amorphous HfS (atomic ratio Hf:S = 63:37) by ML-r²SCAN+rVV10 (remark: a learned potential made the glass) -> Young's modulus E 123 GPa
amorphous SiN2.03 (mass density 2.624 g cm⁻³) by ML-r²SCAN+rVV10 (remark: a learned potential made the glass) -> Young's modulus E 209 GPa
amorphous NiTiB (atomic ratio Ni:Ti:B = 53:42:5) by ML-r²SCAN (remark: a learned potential made the glass; the modulus is about 15% above a fully relaxed glass's) -> Young's modulus E 119 GPa
amorphous Si46La40Zr14 oxynitride with 35% N by ML-r²SCAN+rVV10 (remark: a learned potential made the glass) -> Young's modulus E 99 GPa
amorphous YAgSeS (atomic ratio Y:Ag:Se:S = 18:8:47:27) by ML-r²SCAN+rVV10 (remark: a learned potential made the glass) -> Young's modulus E 31.6 GPa
amorphous Hf–Mg–O (31.5 at.% Hf, 2.7 at.% Mg and 65.8 at.% O) by ML-r²SCAN+rVV10 (remark: a learned potential made the glass) -> Young's modulus E 151 GPa
amorphous Si–P–Zr–B–O (13.7 at.% Si, 8.2 at.% P, 6.9 at.% Zr, 3.9 at.% B and 67.4 at.% O) by ML-r²SCAN+rVV10 (remark: a learned potential made the glass) -> Young's modulus E 61 GPa
amorphous Si–P–Sr–Al–O (22 at.% Si, 5.5 at.% P, 5.2 at.% Sr, 1.7 at.% Al and 65.6 at.% O) by ML-r²SCAN+rVV10 (remark: a learned potential made the glass) -> Young's modulus E 58 GPa
amorphous Cu oxynitride with 76% N by ML-r²SCAN+rVV10 (remark: a learned potential made the glass) -> Young's modulus E 63 GPa
amorphous Si–Ca–Mg–O (26.2 at.% Si, 8.5 at.% Ca, 2.2 at.% Mg and 63.1 at.% O) by ML-r²SCAN+rVV10 (remark: a learned potential made the glass) -> Young's modulus E 69 GPa
amorphous Al66B22La12 oxynitride with 38% N by ML-r²SCAN+rVV10 (remark: a learned potential made the glass) -> Young's modulus E 136 GPa
amorphous Se92Pb8 oxide by ML-r²SCAN+rVV10 (remark: a learned potential made the glass) -> Young's modulus E 35.8 GPa
amorphous Sn–In–Ge–O (15.8 at.% Sn, 15.1 at.% In, 5 at.% Ge and 64.2 at.% O) by ML-r²SCAN+rVV10 (remark: a learned potential made the glass) -> Young's modulus E 112 GPa
amorphous Zn–Si–Sn–O (14.9 at.% Zn, 12.6 at.% Si, 10.7 at.% Sn and 61.7 at.% O) by ML-r²SCAN+rVV10 (remark: a learned potential made the glass) -> Young's modulus E 92 GPa
amorphous Si64W36 oxide by ML-r²SCAN+rVV10 (remark: a learned potential made the glass) -> Young's modulus E 46.9 GPa
amorphous Ti–Zr–Al–O–N (32.7 at.% Ti, 2.6 at.% Zr, 1.5 at.% Al, 44.3 at.% O and 19 at.% N) by ML-r²SCAN+rVV10 (remark: a learned potential made the glass) -> Young's modulus E 156 GPa